These calculated values have been blurred a little, so none is exact

compound	space group	system	method	remark	result
cubic diamond (C)	-	substitutional S atom complexed with a substitutional Ge atom	approximate HSE06	-	transition level above valence band (0/-1) 4.97 eV
ferroelectric orthorhombic HfO₂	-	O-site vacancy complexed with Sc incorporated on the Hf sublattice	approximate HSE06	-	binding energy (positive if they attract) (Fermi level at mid-gap) 0.43 eV
monoclinic ZrHfO₄	Pc, #7	N incorporated on the O sublattice complexed with C incorporated on the O sublattice, compositionally ordered alloy	approximate HSE06	a level of C_O–N_O may be missing	transition level above valence band (+3/+1) 3.01 eV
CuAu-I ordered GaInAs₂	P-4m2, #115	Ga-site vacancy complexed with Be incorporated on the Ga sublattice, compositionally ordered alloy	approximate HSE06	Be_Ga–v_Ga(0) can rearrange into a lower defect; the host may rearrange around Be_Ga–v_Ga(0); Be_Ga–v_Ga(-1) can rearrange into a lower defect; Be_Ga–v_Ga can rearrange into a lower defect	transition level below conduction band (0/-1) 0.59 eV